Surrogate-model predictions

formula	functional	remark	work of separation [J/m²]
rhombohedral AlF3 (0001)/orthorhombic SrCaGe (001) interface	estimated r²SCAN+rVV10	-	1.62
L21 Co2FeAl (111)/orthorhombic Sr2PdO3 (101) interface	estimated r²SCAN+rVV10	this method failed a lab check: work of separation	1.95
C15 PrMg2 (111)/cubic RuAl (110) interface	estimated r²SCAN+rVV10	-	3.15
fcc Pd (100)/orthorhombic Pt3Ge2 (100) interface	estimated r²SCAN+rVV10	-	3.44